# A fitted model's guesses for real and hypothetical materials (not calculations)

ML-r2SCAN+rVV10 run on ZnCoP2S6 in P21, temperature: 300 finished: average LTC at room temperature excluding isotope scattering, from r2SCAN Boltzmann transport calculations = 2.74 W/mK
ML-r2SCAN run on IrP2 in P2_1/c, No. 14 finished: average LTC at room temperature excluding isotope scattering, from r2SCAN Boltzmann transport calculations = 53 W/mK
ML-r2SCAN run on Cu2Mg7O9 in P-1, No. 2 finished: average LTC at room temperature excluding isotope scattering, from r2SCAN Boltzmann transport calculations = 12.8 W/mK
ML-r2SCAN+rVV10 run on LiBiSbTe2S2 in C2/c, No. 15, temperature: 300 finished: average LTC at room temperature excluding isotope scattering, from r2SCAN Boltzmann transport calculations = 1.10 W/mK
ML-r2SCAN+U run on LaMgVBiO6 in R3m, at 300 K finished: κ_L (isotopically pure) = 2.37 W/mK
ML-r2SCAN run on Sr5Be3Hg2Te10 in Cm, at 300 K finished: κ_L (isotopically pure) = 0.48 W/mK
ML-r2SCAN+rVV10 run on CsBiS2 in P6_3/mmc, No. 194, at 300 kelvin finished: κ_L (isotopically pure) = 1.56 W/mK
ML-r2SCAN+U run on BaV2(P2O7)2 in P-1, No. 2, at 300 kelvin finished: κ_L (isotopically pure) = 3.4 W/mK
ML-r2SCAN run on LiSi2N3 in Cmc2_1, No. 36, at 300 kelvin finished: κ_L (isotopically pure) = 65 W/mK
ML-r2SCAN+rVV10 run on Ga3SbAs2 in Cmc2_1, No. 36 finished: average LTC at room temperature excluding isotope scattering, from r2SCAN Boltzmann transport calculations = 22.5 W/mK
ML-r2SCAN run on Cu2WO6 in P21, at 300 K finished: κ_L (isotopically pure) = 6.8 W/mK
ML-r2SCAN run on Li3Ta3TlWS8 in P63/mmc finished: average LTC at room temperature excluding isotope scattering, from r2SCAN Boltzmann transport calculations = 4.5 W/mK
ML-r2SCAN run on Li2BaSnTe4 in I-42m, No. 121, temperature: 300 finished: average LTC at room temperature excluding isotope scattering, from r2SCAN Boltzmann transport calculations = 1.41 W/mK
ML-r2SCAN run on MgCdS2 in P2_1/m, No. 11, at 300 kelvin finished: κ_L (isotopically pure) = 3.9 W/mK
ML-r2SCAN run on AgThNTe in P4/nmm finished: average LTC at room temperature excluding isotope scattering, from r2SCAN Boltzmann transport calculations = 2.46 W/mK
ML-r2SCAN run on La8Cu7AgSe2O14 in P2_1/c, No. 14, at 300 kelvin finished: κ_L (isotopically pure) = 1.53 W/mK